glassy Ga<sub>24.4</sub>In<sub>10.3</sub>Zn<sub>6.6</sub>O<sub>58.7</sub>
functional: ML-r2SCAN+rVV10
remark: a learned potential made the glass
mean number of nearest neighbours around a cation: 4.8

amorphous Zr68Mg14Hf12Ta6 oxide
functional: ML-r2SCAN+rVV10
remark: a learned potential made the glass
mean number of nearest neighbours around a cation: 6.3

amorphous Si57Ge43 oxynitride with 19% N
functional: ML-r2SCAN+rVV10
remark: a learned potential made the glass
mean number of nearest neighbours around a cation: 4.0

glassy Ta<sub>20.9</sub>La<sub>10.8</sub>O<sub>68.4</sub>
functional: ML-r2SCAN+rVV10
remark: a learned potential made the glass
mean number of nearest neighbours around a cation: 6.4

glassy Y<sub>42.5</sub>O<sub>44.8</sub>N<sub>12.6</sub>
functional: ML-r2SCAN+rVV10
remark: a learned potential made the glass
mean number of nearest neighbours around a cation: 5.6

amorphous Hf87Zr10Nb3 oxide
functional: ML-r2SCAN+rVV10
remark: a learned potential made the glass
mean number of nearest neighbours around a cation: 6.5

glassy Sn<sub>25.5</sub>Ga<sub>6.3</sub>In<sub>3.1</sub>O<sub>65.1</sub>
functional: ML-r2SCAN+rVV10
remark: a learned potential made the glass
mean number of nearest neighbours around a cation: 5.7

glassy Si<sub>16.5</sub>Ge<sub>11.9</sub>Zr<sub>10</sub>O<sub>31.4</sub>N<sub>30.2</sub>
functional: ML-r2SCAN+rVV10
remark: a learned potential made the glass
mean number of nearest neighbours around a cation: 4.6

glassy Hf<sub>30.8</sub>B<sub>1.7</sub>La<sub>1.4</sub>O<sub>66.2</sub>
functional: ML-r2SCAN+rVV10
remark: a learned potential made the glass
mean number of nearest neighbours around a cation: 6.3

glassy Zr<sub>24</sub>Mg<sub>7.5</sub>Si<sub>4.3</sub>O<sub>64.2</sub>
functional: ML-r2SCAN+rVV10
remark: a learned potential made the glass
mean number of nearest neighbours around a cation: 5.9

amorphous Si61B26Ni13 oxide
functional: ML-r2SCAN+rVV10
remark: a learned potential made the glass
mean number of nearest neighbours around a cation: 3.7

glassy P<sub>18.2</sub>Ti<sub>12.1</sub>O<sub>69.7</sub>
functional: ML-r2SCAN+rVV10
remark: a learned potential made the glass
mean number of nearest neighbours around a cation: 4.5